Surrogate-model predictions for known or invented materials (not first-principles results):

Calculations on ordered Sc2Ga2.5Al0.5 in P4/m with ML-r2SCAN meta-GGA yield a stiffness coefficient c33 of 151 GPa.

With ML-r²SCAN+rVV10, we obtain for P-3m1 Nd2O2Se(01-11) on P-4m2 Si3Ge(210) [diamond structure (310)] a shortest film–substrate distance of 1.71 Å.

With ML-r2SCAN meta-GGA, we obtain for BaGeSi3O9 in P-6c2 a vibrational free energy F_vib at T = 1000 K of -147 meV per atom.

Calculations on strontium monosilicide in Cmcm with ML-r2SCAN meta-GGA yield a visible light transmittance of a 10 nm film of 35.4 %.